Estimates for ideal, clean interfaces

Fm-3m Ir(100) on R-3m NaInSe2(11-20) was studied in surrogate r²SCAN+rVV10 (remark: this method failed a lab check: work of separation), where its W_sep equals 2.2 J m⁻².

Within surrogate r²SCAN+rVV10, tantalum disilicide (10-11) on hafnium pentatelluride (010) is found to have a W_sep of 1 J m⁻².

Ca3PN(100) on boron phosphide (110) was studied in surrogate r²SCAN+rVV10, where its W_sep equals 1.6 J m⁻².

Within surrogate r²SCAN+rVV10, Pnma TiB(101) on I41/amd WB(001) is found to have a W_sep of 4.6 J m⁻².